crystal  space group  system  method  remark  result
B6 Co20 Ge3  Fm-3m, cubic  -  ML-r2SCAN meta-GGA  without LO-TO splitting  top zone-centre optical mode 575 cm⁻¹
In7 V1 (114)  I4/mmm, tetragonal  -  ML-RPBE  -  OH adsorption energy (RPBE) -0.49 eV
ZrWMoO7  P1  (211) surface  ML-r²SCAN+rVV10  -  γ_surf 1.28 J m⁻²
B4 In9 K2 N7 Sn2  P3m1, trigonal  -  ML-r2SCAN meta-GGA  -  elastic shear modulus 27.1 GPa